Properties predicted by machine learning for known or invented materials (not first-principles results).

crystal; space group; theory; result
KYZrO4; Pmc21; ML-r2SCAN+U and HSE06; high-frequency dielectric constant 3.56
Cd2Ge2As3P; #5; ML-hybrid DFT (HSE06); high-frequency dielectric constant 11.9
GaAuTeO6; #30; ML-DFT (r2SCAN); ε_elec from r2SCAN 5.44
ScCaB5O10; #14; ML-hybrid DFT (HSE06); high-frequency dielectric constant 2.80
Zn16CrHf7O32; #84; ML-hybrid DFT (HSE06); high-frequency dielectric constant 3.99
SbGa3O6; #8; ML-DFT (r2SCAN); high-frequency dielectric constant 3.99
Hf2Zn3Ga3H2C3N11; #1; ML-r2SCAN+rVV10 and HSE06; high-frequency dielectric constant 4.20
AgPdAlF6; #163; ML-hybrid DFT (HSE06); high-frequency dielectric constant 2.46